At the ML-r2SCAN with HSE06's shift level, amorphous Ta2O5-ZrO2-SiO2 (molar ratio 43.9:46:10.1) (remark: a learned potential made the glass; this method failed a lab check) shows a predicted Tauc gap of 4.79 eV.
At the ML-hybrid DFT (HSE06) level, Mg2CuW3F24 (Pna2_1) shows a predicted band gap of 4.51 eV.
According to ML-DFT (r2SCAN), the (0001) surface of Re7MnAg16 (P-3m1) has an adsorption energy of H by r2SCAN of 0.12 eV.
At the ML-r2SCAN+rVV10 level, W4Sb3As3Te2Se6 (P3) shows a hole mass of 0.72 m_e.
According to ML-r2SCAN+rVV10, Ti2Co2SnTe (R3m) has a mean lattice thermal conductivity with one isotope of each element at 300 K by the Boltzmann equation in r2SCAN of 20.1 W/(m K).
According to an ML model of a dielectric-dependent hybrid with spin–orbit coupling, the KTaxSb1−xO3 (x = 0.5)–BaxSr1−xHfO3 (x = 0.5) heterointerface, (001) orientation, at the in-plane lattice constant of SrTiO3 (remark: this method failed a lab check) has a hole barrier from the first layer into the second of -0.40 eV.
At the ML-r2SCAN+rVV10 level, Ir12CoSi3 (Pmmm) shows an energy of formation of -0.23 eV/atom.
According to ML-r2SCAN with HSE06's shift, amorphous Te53Sb32Ge10Se5 (remark: a learned potential made the glass; this method failed a lab check) has a predicted Tauc gap of 0.65 eV.
According to ML-r2SCAN+rVV10 with HSE06 band edges, VP(10-10)/BaF2(110) (remark: this method failed a lab check) has an electron barrier of 4.29 eV.
According to ML-r2SCAN with HSE06 band edges, InP(001) with a PtZn overlayer (remark: this method failed a lab check) has an electron barrier of 0.35 eV.
According to ML-r2SCAN+rVV10, amorphous Te64Se28Si8 (remark: a learned potential made the glass) has a formation energy of 0.02 eV/atom.
At the ML-DFT (r2SCAN) level, MgNb3CrTe8 (Pmm2) shows a predicted band gap of 0.00 eV.